Values estimated by a neural network for materials that may not exist (not calculations):

With ML-DFT (r2SCAN), we obtain for neutral V_Rh in Ba₂MnRh₃Ge₄ in R3m (Rh-rich) a change of net moment of 0.02 μB. With ML-DFT (r2SCAN), we obtain for neutral V_C in B₄C₃ in R3̄m (C-rich) a change of net moment of -0.01 μB. Calculations on neutral V_Ge in Sr₂AgGe₃ in Fmmm (Ge-rich) with ML-DFT (r2SCAN) yield a change of net moment of 0.00 μB. Calculations on neutral V_Al in CaPtAl₂ in Cmcm (Al-rich) with ML-DFT (r2SCAN) yield a change of net moment of 0.00 μB. With ML-DFT (r2SCAN), we obtain for neutral V_La in LaAl₇N₈ in Cm (La-rich) a change of net moment of 2.29 μB. With ML-DFT (r2SCAN), we obtain for neutral V_O in BiPa₇O₁₉ in P6̄c2 (O-rich) a change of net moment of 0.00 μB. With ML-DFT (r2SCAN), we obtain for neutral V_Pd in Hf₅CuPd₃ in P6₃/mcm (Pd-rich) a change of net moment of 0.00 μB. With ML-DFT (r2SCAN), we obtain for neutral V_O in TaH₄BPO₄F in P2₁3 (O-rich) a change of net moment of 0.00 μB. With ML-r2SCAN+rVV10, we obtain for neutral V_As in As₂TeS₂ in Cc (As-rich) a change of net moment of 1.03 μB. With ML-DFT (r2SCAN), we obtain for a neutral Ru vacancy in Hf5Ru2 in C2/c (Ru-rich) a change of net moment of 0.00 μB. With ML-DFT (r2SCAN), we obtain for neutral V_S in Cu₆SnWS₈ in F4̄3m (S-rich) a change of net moment of 0.00 μB. Calculations on neutral V_Cu in Cu₃Sn in Pmmn (Cu-rich) with ML-DFT (r2SCAN) yield a change of net moment of 0.00 μB.